Compound	Space group	Case	Theory	Remark	Result
PaAgNa₂S₄	No. 10	(111) face	ML-DFT (r2SCAN)	-	ionisation energy 4.97 eV
NiSi₂/F-terminated diamond (110) Schottky junction	-	-	ML-DFT (r2SCAN)	-	interface energy -3.60 J m⁻²
RuSnSbO₆	No. 102	antimony diffusion via vacancies, ion charge: 2, path: the easiest	ML-HSE06 on a learned potential's paths	-	activation energy for migration 2.79 eV
PdCu₄Ga₆ZnHf₈	No. 166	-	ML-DFT (r2SCAN)	-	enthalpy of formation -0.44 eV atom⁻¹
AgMg (110)/C-terminated MoC (0001) interface	-	-	ML-r²SCAN+rVV10	this method failed a lab check	interfacial work of separation 3.76 J m⁻²
Al₂Pd₂Cs	No. 139	(001) face	ML-DFT (r2SCAN)	-	work function Φ 1.43 eV
Pb₃Y on top of Al₂O₃	-	-	ML-DFT (r2SCAN)	a learned potential made the glass	unrelaxed W_ad 0.89 J m⁻²
V₂AlCaBa₂Si₂	No. 63	-	ML-DFT (r2SCAN)	-	plasma energy 1.54 eV
Mn2Co2Si3BW4	Pmm2	-	ML-DFT (r2SCAN)	-	enthalpy of formation -0.26 eV atom⁻¹
Bi₃AgHf₅	No. 193	(112̄2) face	ML-DFT (r2SCAN)	-	work function Φ 3.88 eV
GdNaCs₂P₂	No. 72	Mg_Na center, Δμ at the growth limit of lowest defect ΔH_f	ML-r²SCAN+rVV10 with HSE06 band edges	further charges may be stable	defect formation energy at mid-gap 0.01 eV
SnS₂ (0001) [P3̄m1]/Bi₂OS₂ (001) [P4/nmm] interface	-	-	ML-r²SCAN+rVV10	this method failed a lab check	interfacial work of separation 0.32 J m⁻²